Approximate values from a learned model for materials that may not exist:

compound; space group; case; theory; result
BaKPSe4; Pnma, #62; -; ML-r2SCAN and r2SCAN+rVV10; highest polar longitudinal frequency 444 cm-1
Sr2MnAu3Ge4; P-4m2; -; ML-DFT-r2SCAN; resistivity times mean free path 20.2 ×10⁻¹⁶ Ω m²
barium antimonate (BaSb2O6); Fddd, #70; (111) surface; ML-DFT-r2SCAN; filled surface states above valence top 0.400 eV
CoMnVSb; F-43m, #216; -; ML-DFT-r2SCAN; mean interband ε2 from 800 to 2500 nm 17.2
K2ZnCl4; Pnma; -; ML-r2SCAN+rVV10; predicted least direct gap with spin-orbit coupling 5.19 eV
YbSe2; P6_3/mmc, #194; -; ML-DFT-r2SCAN; elastic constant (C44) 11.2 GPa
AgZnBF6; P1, #1; -; ML-DFT-r2SCAN; total infrared intensity 2854 km/mol
La2NiPdSi4; Amm2; -; ML-DFT-r2SCAN; unscreened plasma energy of free electrons 4.09 eV